Surrogate-model predictions for possibly hypothetical materials (not calculations):

RuBiSbS6(10-12) surface (space group P-31c), from the bulk band edges by ML-DFT-r2SCAN → ionization potential 5.5 eV
Ca2GeO4(210) surface (space group Pbam), from the bulk band edges by ML-DFT-r2SCAN → ionization potential 5.2 eV
B7Al7O30(11-20) surface (space group R-3), from the bulk band edges by ML-r²SCAN+U → ionization potential 8.0 eV
MgInCuBi4O9 (space group C2/c), (111) surface, from the bulk band edges by ML-DFT-HSE06 → ionization potential 4.8 eV
BiLaS3 (space group Pnma), (210) surface, from the bulk band edges by ML-DFT-HSE06 → ionization potential 5.8 eV
Zn2Si2Sb3P (space group C2), (100) surface, from the bulk band edges by ML-DFT-HSE06 → ionization potential 5.0 eV
AlBO3(01-1) surface (space group P-1), from the bulk band edges by ML-DFT-r2SCAN → ionization potential 8.0 eV
CaGeP2S8(311) surface (space group C2/c), from the bulk band edges by ML-DFT-HSE06 → ionization potential 6.9 eV
LiInSiS4 (space group Imma), (110) surface, from the bulk band edges by ML-DFT-r2SCAN → ionization potential 6.3 eV
V2KSbO8(010) surface (space group Pnma), from the bulk band edges by ML-DFT-r2SCAN → ionization potential 8.1 eV
InNdO3(100) surface (space group Pnma), from the bulk band edges by ML-DFT-HSE06 (remark: 4f levels left out) → ionization potential 6.9 eV
Cu2MnGeS4 (space group I-42m), (101) surface, from the bulk band edges by ML-DFT-HSE06 → ionization potential 6.0 eV